Neural-network predictions for real and hypothetical materials (not calculations):

At the ML-r²SCAN level, Sr4La2Ge3Te10 (I4/mmm) shows a formation energy of -1.32 eV per atom.
At the ML-r²SCAN+rVV10 level, Te4Mo2PBr4N (Cm) shows a formation energy of -0.43 eV per atom.